Estimates, from a fitted model

Columns: ML-estimated α_L [10⁻⁶/K]; ML-estimated shear modulus [gigapascals]; ML-estimated bulk modulus B [GPa]
Rb3NaW2O8 30.0 15 31.0
RbSrBr3 34.6 8 17.3
PtBr0.95Cl0.05 24.0 11 29.4
KZnGe9AsP12 9.7 31 45.3
K2Co3V2O8(OH)2 14.8 29 58
VMg2Se5H 15.0 13 28.4
PrOF [P4/nmm] 12.7 56 120
ZnTeO4 [Cmcm] 8.2 63 130
Y1.6Dy0.4C3.025 9.7 70 129
Ca3C3Cl4 19.2 13 32.9
Hg0.95Cd0.05I2 28.2 6.2 13.4
Fe0.94P0.06 [Im-3m] 11.9 75 160
Cd0.85Sc0.15 20.5 30 64
Cu0.92Fe0.08 16.4 50 140
Ni7Sn2 13.3 69 175
Mn3Al2(CO4)3 9.8 65 128